Machine-learning estimates, not calculations

Compound & Method & Remark & Result \\
\hline
rhombohedral KErTe₂ (10-11)/cubic SrS (100) interface & surrogate r2SCAN+rVV10 & - & work per unit area to separate the interface into two free surfaces 0.33 J/m2 \\
R-3m KLaO2(10-14) on P63mc CdSe(11-20) & surrogate r2SCAN+rVV10 & - & work per unit area to separate the interface into two free surfaces 0.59 J/m2 \\
face-centered cubic Rh (100)/ζ-Fe2N-type W₂C (010) interface & surrogate r2SCAN+rVV10 & - & work per unit area to separate the interface into two free surfaces 5.56 J/m2 \\
I4/mmm MoSi2(001) on P4/mmm TaRu(110) & surrogate r2SCAN+rVV10 & - & work per unit area to separate the interface into two free surfaces 4.47 J/m2 \\
body-centered cubic Na (111)/tetragonal Zr₂Ni (110) interface & surrogate r2SCAN+rVV10 & - & work per unit area to separate the interface into two free surfaces 1.21 J/m2 \\
cubic YPt₃ (100)/orthorhombic Hf₃AlN (021) interface & surrogate r2SCAN+rVV10 & - & work per unit area to separate the interface into two free surfaces 5.72 J/m2 \\
rhombohedral Ti₂O₃ (01-12)/orthorhombic Ca₂Sn (001) interface & surrogate r2SCAN+rVV10 & this method failed a lab check: work of separation & work per unit area to separate the interface into two free surfaces 1.35 J/m2 \\
tetragonal NbAs (101)/tetragonal Sn (101) interface & surrogate r2SCAN+rVV10 & - & work per unit area to separate the interface into two free surfaces 1.74 J/m2 \\
Ga(010) on ZrSi2(001) (C49 structure) & surrogate r2SCAN+rVV10 & this method has passed no lab check, and failed one on pairs that react & reversible work per unit area to separate the interface into two free surfaces 1.97 J/m2 \\
Im-3m W(110) on I4/mmm Dy2O2Te(101) & surrogate r2SCAN+rVV10 & this method failed a lab check: work of separation & work per unit area to separate the interface into two free surfaces 1.7 J/m2 \\
hexagonal Mo₂GaC (10-10)/cubic TiW (100) [bcc (100)] interface & surrogate r2SCAN+rVV10 & - & work per unit area to separate the interface into two free surfaces 4.24 J/m2 \\
Pa-3 PtAs2(110) on P21/c As2Se3(010) & surrogate r2SCAN+rVV10 & - & work per unit area to separate the interface into two free surfaces 0.64 J/m2 \\